A fitted model's guesses for possibly hypothetical materials (not simulated directly)

Task: estimate the ML-r²SCAN+rVV10 result for the (010) surface of CsMnPuS3 [Cmcm, orthorhombic] (from the bulk band edges).
Answer: E_vac − E_VBM 2.45 eV

Q: What does an ML model of a dielectric-dependent hybrid + spin-orbit coupling give for the PbHf0.75Zr0.25O3/BaTiO3 heterojunction on KNbO3(001) (remark: this method failed a lab check)?
A: The conduction-band offset (BaTiO3 minus PbZr0.25Hf0.75O3) is -0.39 eV.

Task: estimate the ML-r²SCAN+rVV10 result for Ta(110)/single-layer GeS.
Answer: unrelaxed interfacial cleavage energy 5.05 J/m²

Q: What does ML-RPBE give for the (3-2-12) surface of VCr7Si [R3]?
A: The DFT-RPBE adsorption energy E_ads of H is -0.83 eV.

Q: What does ML-r²SCAN give for the neutral S vacancy in S4W3 [C2/m, monoclinic] (under sulfur-rich conditions)?
A: The energy of formation is 3.03 eV.

Task: estimate the ML-r²SCAN result for Bi2HfNi [P-3m1, trigonal].
Answer: ΔH_f -0.20 eV per atom

Task: estimate the ML-HSE result for C7H4N4S [P21/c].
Answer: estimated bandgap energy 3.42 eV

Task: estimate the ML-r²SCAN result for GaRh2V [Pmmn, orthorhombic].
Answer: ΔH_f -0.61 eV per atom

Q: What does ML-r²SCAN with HSE06 band edges give for the Pd vacancy in CdO6PdSr3 [R-3c, rhombohedral] (optimal growth conditions for forming the defect) (remark: further charges may be stable)?
A: The formation energy with the Fermi level at midgap is 3.60 eV.

Task: estimate the ML-r²SCAN result for KLiO4Ta2 [P-3m1, trigonal].
Answer: shear modulus of elasticity 111 GPa

Task: estimate the ML-r²SCAN result for PdZn2Zr [F-43m, cubic].
Answer: plasma frequency 3.52 eV

Task: estimate the ML-r²SCAN result for Br4CsGa [Pnma, orthorhombic].
Answer: static k value 5.76